Learned estimates of DFT results for possibly hypothetical materials (not calculations)

1. GaAs–AlAsSb (25% Sb) heterointerface (substrate: In0.0625Ga0.9375As(001)): ML-HSE06 with spin–orbit coupling predicted energy gap of AlAs0.75Sb0.25 1.44 eV
2. In0.5625Ga0.4375P/In0.125Al0.75Ga0.125P0.8125Sb0.1875 on GaAs(001): ML-HSE06 with spin–orbit coupling predicted energy gap of In0.125Al0.75Ga0.125P0.8125Sb0.1875 1.69 eV
3. HgZnSe (31.25% Hg)–Al0.9375Ga0.0625As0.625Sb0.375 heterointerface (substrate: InP(001)): ML-HSE06 with spin–orbit coupling predicted energy gap of Al0.9375Ga0.0625As0.625Sb0.375 1.57 eV
4. SiGe (50% Ge)–SiSn (6.25% Sn) heterointerface (substrate: GaAs(110)): ML-HSE06 with spin–orbit coupling predicted energy gap of Si0.9375Sn0.0625 0.84 eV